Estimates, from a fitted model

Columns: ML-estimated electrical resistivity [μΩ-cm]; ML-estimated atomic volume [Å³]; ML-estimated Debye temperature [kelvins]
LuPd2Ge, 87 17.0 237
Sm2MgPb, 108 29 196
Ca2Ag6Ge5, 28.7 19.6 253
HfGeAu, 99 17.7 276
Hf2MgC, 34.9 17.5 335
Ta0.15Mo0.85, 6.8 15.8 421
Ti17Se15, 236 17.8 360
PtPd2Si, 46.0 14.0 296
AlGe, 42.8 20 349
NiGa2, 10.8 14.8 341
IrSn3, 94 22 252
Nd7Te2Pd2 (Imm2), 201 29 180
ZrSiIr3, 129 15.0 330
TaSiP, 78 15.0 489
Y3Sn10Ir14, 57 18.8 268